Formula, Space group, Case, Method, CBM effective mass [m_e]
Au₂HgMoTe₂S₂, #5, -, ML-r2SCAN, 0.74
YGe₂F₁₁, #72, -, ML-r2SCAN, 0.73
Na₃ErCl₆, #2, -, ML-r2SCAN+rVV10, 3.4
ScLaCO, #156, -, "ML-HSE06 with spin-orbit coupling where it matters, over all directions", 0.49
GdOAt, #129, carriers: electrons, "ML-HSE06 with spin-orbit coupling where it matters, over all directions", 5.9
MgMn5Br12, C2/m, -, ML-r2SCAN+U+rVV10, 2.47
Ba₃Al₃H₂N₃O₁₁, #42, -, ML-r2SCAN+rVV10, 7.4
Co26H24Cd2N6O14, P-1, -, ML-r2SCAN+rVV10, 6.2
C10H4I2, P21/c, -, ML-r2SCAN+rVV10, 3.3
Al3GaHg8Ru4O24, C2/m, -, ML-r2SCAN, 1.83
C₁₆H₁₄AsN₆S₄, #161, -, ML-r2SCAN+rVV10, 9.2
Rb₂La₂NpSn₅Te₁₂, #14, -, ML-r2SCAN, 6.0
BP₃O₆N₂, #5, -, ML-r2SCAN+rVV10, 0.74
Fr₂P₃, #69, -, ML-r2SCAN+rVV10, 0.64
Hf₃Ge₂Pt₄W₃O₂₄, #14, -, ML-r2SCAN+rVV10, 1.77
CrPS4, P-1, -, ML-r2SCAN+rVV10, 2.46